Calculated results with some random noise added

The In_Hf–Sr_Hf pair in monoclinic HfO2 (P21/c) was studied in approximate HSE, where its E_bind for In_Hf⁻¹ + Sr_Hf⁻² → (In_Hf–Sr_Hf)⁻³ (positive means attraction) equals -0.61 eV.